Estimates, from a fitted model

Columns: ML-estimated hardness [gigapascals]; ML-estimated highest phonon frequency [cm⁻¹]; ML-estimated Debye temperature [K]
LuHfZrTiV [Im$\bar{3}$m]: 3.39 256 210
CeInTe: 2.33 159 190
LaSi6: 7.5 477 460
Fe$_{0.0242}$Mn$_{0.2175}$Zr$_{0.725}$Ga$_{0.3333}$: 7.3 276 300
Te2F [Fd-3m]: 1.61 260 170
HfGe$_2$Co$_2$: 6.7 355 370
Ru0.8544Be0.0356Os0.08Ir0.03As2: 10.1 357 430
HfTaV: 4.13 251 200
BaNdCuSe$_3$: 2.22 190 220
Cu$_2$SrTeO$_6$: 6.3 782 380
HoBr2Si1.34Ge0.66: 2.25 453 200
Y(Nd$_2$Si)$_2$ [P4$_2$/mnm]: 2.92 240 230
B$_2$Co$_5$Ga: 9.9 642 490
LaB5.34Cd0.75 [Pm-3m]: 18.1 994 620
Sm$_{3.9}$Co$_{0.93}$Mg$_{1.1}$: 2.14 204 190
Cr$_{0.12}$FeCo$_{1.88}$Ge: 6.1 270 420
V$_5$CGa$_2$: 7.7 687 440
HfZrTaTiV: 3.66 277 200
Cr$_2$AlO [P6$_3$/mmc]: 6.6 514 530
Sr3Fe2Ge6O18: 6.4 896 400
Ta$_5$SiB$_2$: 23.3 621 440
Hg$_{0.97}$Cd$_{0.03}$Te: 0.325 137 140
Y$_{0.06}$Nd$_{0.94}$Al$_{1.13}$Si$_{0.88}$: 4.66 405 430
SrErAgS3: 2.27 278 260
FeCoCuPd: 2.44 261 340
Sc2Ir4Ni2B: 9.3 491 320
GdMn$_{1.9}$Cr$_{0.1}$Si$_2$: 6.6 412 430
ZrC$_{0.9}$O$_{0.1}$: 26.8 603 680
Sm$_{0.32}$Y$_{0.68}$: 0.60 142 200
Sc$_2$Ir$_2$Ni$_{0.8}$Pd$_{3.2}$B: 7.4 476 300
LuGaN$_2$: 13.1 692 420
ErNbTi: 2.06 221 220